Surrogate-model predictions

ML-r2SCAN+rVV10 run on film of tetragonal CuAu(101) on orthorhombic RbO(011) (remark: this method failed a lab check: work of separation) finished: W_sep = 0.6 J m⁻²
ML-r2SCAN+rVV10 run on Fm-3m NiSi2(111) on R-3c Ti2O3(11-20) finished: W_sep = 1.56 J m⁻²